ML estimates for known or invented materials (not calculations):

We ran ML-r²SCAN+rVV10 on Ga (010) deposited on HfSiO4 (101) (remark: this method failed a lab check) and found that its work of separation is 1.11 J/m². We ran ML-HSE06 with spin–orbit coupling on the junction between ZnTe and Mg0.375Zn0.625Te on GaSb(001) (remark: this method failed a lab check) and found that its hole barrier from the first layer into the second is 0.25 eV. When P63/mmc Ta2AlC(0001) on P63/mmc NiSb(0001) is calculated with ML-r²SCAN+rVV10 (remark: this method failed a lab check), the work of separation is 4.32 J/m². We ran ML-r²SCAN+rVV10 with HSE06 band edges on a Nb substitutional on Mg (Nb_Mg) in tetragonal BaMgBiF in P4/nmm (remark: further charges may be stable) and found that its transition level above valence band (0/-1) is 1.34 eV. When the (010) surface plane of monoclinic Ga3LaN4 in Cm is calculated with ML-DFT (r2SCAN), the surface energy is 0.95 J/m2. We ran ML-r²SCAN+rVV10 on the (10-12) surface plane of hexagonal K8CoAu3 in P6_3/mmc and found that its surface energy is 0.22 J/m2. When a-Si0.8La0.2O1.9 on top of 1L-WSe2 is calculated with ML-r²SCAN with hybrid band edges (remark: a learned potential made the glass; this method failed a lab check), the electron barrier is 2.17 eV. We ran ML-DFT (r2SCAN) on tetragonal LaPaGe2O8 in I-4m2 (T/K = 300) and found that its isotopically pure lattice thermal conductivity is 6.5 W/(m K). When the junction between Ge and Zn0.9375Mg0.0625S0.3125Se0.6875 on InP(001) is calculated with ML-HSE06 with spin–orbit coupling (remark: this method failed a lab check), the hole barrier from the first layer into the second is 1.52 eV. When a-SiO2 with a NbW metal gate is calculated with ML-DFT (r2SCAN) (remark: a learned potential made the glass), the unrelaxed work of separation is 2.22 J/m². When monoclinic Co2PdPt2 in C2/m is calculated with ML-DFT (r2SCAN), the predicted band gap is 0.00 eV. We ran ML-hybrid DFT (HSE06) on Ca3Al2H12 in Ia-3d and found that its predicted band gap is 3.37 eV. We ran ML-DFT (r2SCAN) on tetragonal Pd3CIn2 in P4/mmm and found that its bulk modulus is 150 GPa. When the junction between In0.5625Ga0.4375As0.125P0.875 and In0.375Al0.4375Ga0.1875P on Al0.5Ga0.5P(001) is calculated with ML-HSE06 with spin–orbit coupling (remark: this method failed a lab check), the electron barrier from the first layer into the second is -0.09 eV. We ran an ML model of a dielectric-dependent hybrid with spin–orbit coupling on LaScO3/CaSnO3 on La0.5Bi0.5Al0.25In0.75O3(001) (remark: this method failed a lab check) and found that its hole barrier from the first layer into the second is 0.74 eV. We ran ML-DFT (r2SCAN) on the (112) surface of TaMn4Si8Mo in Immm and found that its work function is 4.49 eV. We ran ML-r²SCAN+rVV10 with HSE06 band edges on Fm-3m GeTe(110) on I-42d ZnGeP2(110) and found that its valence offset (film less substrate) is 0.74 eV. We ran ML-r²SCAN, quasi-harmonic to first order on Y3Rh7P4 in C2/m and found that its mean linear thermal expansion at 300 K by r2SCAN is 9.9 10⁻⁶/K. We ran ML-r²SCAN+rVV10 on monolayer WSSe (Se side down) on Al(110) and found that its unrelaxed work of separation is 0.48 J/m². When Ba4Ti3MnB8MoO27 in P321 is calculated with ML-r²SCAN+rVV10, the hole mass is 5.8 m_e. When the (10-12) surface plane of hexagonal Y6Al2Ag2Sn in P6_3mc is calculated with an ML model of the study of adsorption in HSE06 (starting from r²SCAN's structures), the adsorption energy of OH by HSE06 is -2.68 eV. When a Ge substitutional on S (Ge_S) in tetragonal silicon(IV) sulfide in I-42d is calculated with an ML model of the study of a defect (r²SCAN, against HSE06's band edges) (remark: further charges may be stable), the defect's formation energy in mid-gap, under the growth that favours it is 1.98 eV. We ran ML-r²SCAN with HSE06 band edges on the Ti3Ir–diamond (111) interface (remark: this method failed a lab check) and found that its electron barrier is 3.93 eV. We ran ML-DFT (r2SCAN) on the (100) surface of GeTiO3 in I4/m and found that its surface energy is 0.20 J/m2.